This document contains no calculations or measurements, only machine-learned estimates of what each named method would give. Some random noise has been added.

For a single Ni interstitial in the interfacial region of NiSi2/SiGe(110) (remark: an idealized interface), ML-predicted r2SCAN gives the segregation energy (minimum dopant energy over interface sites minus its energy within the semiconductor) as about -1.35 eV.
In this work, the energy of segregation (dopant at the optimal interface site minus dopant in the semiconductor) for the W_i defect at the amorphous La2O3/Si(001) interface (remark: an idealized interface; a learned potential made the glass) at the ML-predicted r2SCAN level is 0.57 eV.
Within the ML-predicted r2SCAN approximation, the segregation energy per atom (most stable interface position minus a position inside the semiconductor) for substitutional Be at the SiGe(110) face beneath a layer of ZrGe (remark: an idealized interface) takes the value about -1.9 eV.
Q: What is the ML-predicted r2SCAN dopant segregation energy (positive if the dopant prefers the semiconductor interior to every interface site) for Te occupying one Si site placed at the amorphous HfO2-on-Si(001) interface (remark: an idealized interface; a learned potential made the glass)? A: -0.8 eV.
In this work, the segregation energy (energy change on moving the dopant from inside the semiconductor to its most stable interface site) for the Pt interstitial where amorphous Al2Si2O7 meets Ge(001) (remark: an idealized interface; a learned potential made the glass) at the ML-predicted r2SCAN level is -1.35 eV.
For the solute segregation energy (energy with the dopant at its preferred interface site less that with it in the semiconductor) for Mg on the Ge sublattice at an interface site in the BaSi/Ge(111) stack (remark: an idealized interface), the ML-predicted r2SCAN value is -1.37 eV.
We report the ML-predicted r2SCAN segregation energy per dopant atom for an interface between amorphous Ga0.9Al0.1O1.5 and Si(001) containing an interstitial Li atom (remark: an idealized interface; a learned potential made the glass) as about -2.4 eV.
Q: What is the ML-predicted r2SCAN segregation energy (energy change on moving the dopant from inside the semiconductor to its most stable interface site) for Zn on the Si sublattice located at the Si(111)/Zn boundary (remark: an idealized interface)? A: -1.5 eV.
Next is an extra S atom between lattice sites placed at the VSi2-on-SiGe(001) interface (remark: an idealized interface), where ML-predicted r2SCAN puts the dopant segregation energy (positive if the dopant prefers the semiconductor interior to every interface site) at about -2.9 eV.
For the interface segregation energy for Ru at an interstitial site at the interface between PdGe and Si(111) (remark: an idealized interface), the ML-predicted r2SCAN value is -2.0 eV.
ML-predicted r2SCAN puts the segregation energy (dopant energy at the best interface site minus that inside the semiconductor) for Mn at an interstitial site at the interface of V3Pd on Ge(110) (remark: an idealized interface) at about -2.44 eV.
For an extra Hf atom between lattice sites at the interface of Er on Si(111) (remark: an idealized interface), the segregation energy (best interface site versus semiconductor bulk, negative values favour pile-up) at the ML-predicted r2SCAN level of theory is -0.7 eV.
